Predictions of a model fitted to DFT for materials that may not exist (not simulated directly):

1. ordered Rb1.5Na0.5S (Pmn21, No. 31), (101) surface: ML-DFT (r2SCAN) specific surface energy 0.3 J/m^2